Surrogate-model predictions

Q: What does ML-estimated HSE06 hybrid DFT give for the V_N–Hf_Ga pair in wurtzite GaN in No. 186?
A: The association energy (positive means attraction) for Hf_Ga^{•} + V_N^{×} -> (Hf_Ga-V_N)^{•} is 0.38 eV.

Task: estimate the ML-estimated HSE06 hybrid DFT result for the W_Hf–Te_O pair in m-HfO2 (remark: shallow levels aren't counted).
Answer: ε(+8/+6) − Ev 0.58 eV

Task: estimate the ML-HSE06 hybrid DFT result for the N_i–Li_i pair in 2H-WS2.
Answer: association energy (positive means attraction) for Li_i^{•} + N_i^{•} -> (Li_i-N_i)^{••} -0.04 eV

Q: What does estimated HSE06 hybrid DFT give for the S_O–Nb_Si pair in α-quartz SiO2?
A: The association energy (positive means attraction) for neutral pair from neutral constituents is 0.65 eV.

Task: estimate the ML-HSE06 hybrid DFT result for the complex formed by the vanadium interstitial and the F interstitial in α-Al2O3 in No. 167.
Answer: association energy (positive means attraction) for F_i′ + vanadium_i^{•} -> (F_i-vanadium_i)^{×} 0.9 eV

Task: estimate the ML-HSE06 hybrid DFT result for the complex formed by vanadium substituting for Si and Pd substituting for Si in 4H-SiC in No. 186.
Answer: association energy (positive means attraction) for Pd_Si′ + vanadium_Si^{×} -> (Pd_Si-vanadium_Si)′ 0.48 eV

Task: estimate the estimated HSE06 hybrid DFT result for the V_Ga–Sr_Ga pair in InGaZnO4 in No. 10 (long-range-ordered alloy).
Answer: association energy (positive means attraction) for Sr_Ga′ + V_Ga′′ -> (Sr_Ga-V_Ga)′′′ 0.18 eV

Task: estimate the ML-estimated HSE06 hybrid DFT result for the Ni_i–Al_Mo pair in 2H-MoS2 in No. 194.
Answer: association energy (positive means attraction) for Al_Mo′′ + Ni_i^{×} -> (Al_Mo-Ni_i)′′ 1.23 eV